Estimates, from a fitted model

Exercise 4. Use the fact that the ML-estimated stiffness coefficient C11 of Ca2.99Mg0.01Fe1.98Al0.02Si3O12 is 295 GPa.
The ML-estimated elastic stiffness constant C11 of Mo3Sb6.55Te0.45 takes the value 186 GPa.
Recall: the ML-estimated elastic constant C11 of Ca2GdRe3Rh3 is 200 gigapascals.
Exercise 4. Use the fact that the ML-estimated elastic constant C11 of Mg₀.₈₅Cd₀.₁₅ is 68 GPa.